Values estimated by a neural network for possibly hypothetical materials

According to ML-DFT (r2SCAN), Lu3Pt/amorphous HfSiO4 (remark: a learned potential made the glass; this method failed a lab check) has an effective metal work function of 3.7 eV.
At the ML-DFT (r2SCAN) level, crystalline Hf3YN4/amorphous HfSiO4, with 4.5 O/nm² at the interface (remark: a learned potential made the glass; this method failed a lab check) shows an effective metal work function of 4.1 eV.
According to ML-DFT (r2SCAN), Be3Mo/amorphous HfO2, with 2 O/nm² at the interface (remark: a learned potential made the glass; this method failed a lab check) has an effective metal work function of 3.8 eV.
According to ML-DFT (r2SCAN), crystalline Ta3Ni/amorphous Al2O3 (remark: a learned potential made the glass; this method failed a lab check) has an effective metal work function of 4.0 eV.
At the ML-DFT (r2SCAN) level, BiSb/amorphous HfO2 (remark: a learned potential made the glass; this method failed a lab check) shows an effective metal work function of 4.4 eV.
According to ML-DFT (r2SCAN), CoNb/amorphous HfO2 (remark: a learned potential made the glass; this method failed a lab check) has an effective metal work function of 3.8 eV.
At the ML-DFT (r2SCAN) level, Cr3Mn on amorphous HfO2 (remark: a learned potential made the glass; this method failed a lab check) shows an effective metal work function of 3.9 eV.
According to ML-DFT (r2SCAN), crystalline Zr3Mg/amorphous Al2O3, with 2 O/nm² at the interface (remark: a learned potential made the glass; this method failed a lab check) has an effective metal work function of 3.5 eV.
At the ML-DFT (r2SCAN) level, crystalline FeN on amorphous HfO2 with 7 O/nm² between them (remark: a learned potential made the glass; this method failed a lab check) shows an effective metal work function of 5.2 eV.
At the ML-DFT (r2SCAN) level, BaNb/amorphous HfSiO4 (remark: a learned potential made the glass; this method failed a lab check) shows an effective metal work function of 3.6 eV.
According to ML-DFT (r2SCAN), crystalline W3MoC4/amorphous Al2O3, with 2 O/nm² at the interface (remark: a learned potential made the glass; this method failed a lab check) has an effective metal work function of 5.0 eV.
At the ML-DFT (r2SCAN) level, crystalline W3TiN4/amorphous ZrO2 (remark: a learned potential made the glass; this method failed a lab check) shows an effective metal work function of 3.8 eV.
According to ML-DFT (r2SCAN), crystalline PtTaN2/amorphous Al2O3 (remark: a learned potential made the glass; this method failed a lab check) has an effective metal work function of 4.9 eV.
At the ML-DFT (r2SCAN) level, crystalline HfNbN2 on amorphous HfSiO4 (remark: a learned potential made the glass; this method failed a lab check) shows an effective metal work function of 4.8 eV.
According to ML-DFT (r2SCAN), Mo3Pb/amorphous Al2O3 (remark: a learned potential made the glass; this method failed a lab check) has an effective metal work function of 4.2 eV.
At the ML-DFT (r2SCAN) level, GaZr/amorphous ZrO2, with 4.5 O/nm² at the interface (remark: a learned potential made the glass; this method failed a lab check) shows an effective metal work function of 3.8 eV.